compound  symmetry  functional  result
MnCr2N3  I4/mmm  ML-DFT-r2SCAN  density of states at the Fermi level 0.24 per eV per atom
RbDyS₂(0001) with a hexagonal MoTe₂(0001) overlayer  -  ML-r2SCAN+rVV10  shortest film–substrate distance 3.7 Å
EuGa₂Si₂  P3̄m1, trigonal  ML-DFT-r2SCAN  spin polarisation of the current -6 %
Cr23C6-type Hf₃Ni₂₀B₆  -  ML-DFT-r2SCAN  average phonon frequency 261 cm-1
CaHf2Mg3Al8Ga5  I-4  ML-DFT-r2SCAN  universal anisotropic index 0.28
Ti₄ScC₄  I4/m, tetragonal  ML-DFT-r2SCAN  bulk modulus −V(∂P/∂V) 192 GPa
PdPtGa₂  Pmn2₁, orthorhombic  ML-DFT-r2SCAN  shear sound velocity 2.2 km s⁻¹
Br₅Sc₅Si₆  Amm2, orthorhombic  ML-DFT-r2SCAN  electrical resistivity times electron MFP 43 ×10⁻¹⁶ Ω m²
BaLiScS₃  P2₁/m, monoclinic  ML-DFT-r2SCAN  vibrational Helmholtz energy A_vib at 600 K -122 meV/atom
InGa₅N₆  P3m1, trigonal  ML-DFT-r2SCAN  gap to the next-higher conduction band 2.1 eV
Li₂NdCuOSe₂  P4/nmm, tetragonal  ML-r2SCAN+rVV10  stiffness matrix element C66 46 GPa
lanthanum sulfochloride  R3̄m, rhombohedral  ML-r2SCAN+rVV10 shifted to the HSE06 gap  birefringence value (Δn) at λ = 589 nm 0.10
Sr₃H₅ClN₂O  P1̄, triclinic  ML-r2SCAN+rVV10  density of states effective mass of holes 8 m_0
Sm₆CrO₁₂  P6₁, hexagonal  ML-DFT-r2SCAN  spacing between the uppermost valence band and the next one of like spin 0.00 eV
Nb₂CrTe₃Mo₁₉W₃  P4̄m2, tetragonal  ML-DFT-r2SCAN  Q_LSP (−ε′/ε″) at 633 nm 0.0
NiMnAl₂O₆  P1̄, triclinic  ML-r2SCAN and HSE06  electronic dipole polarizability 12 Å³ per formula unit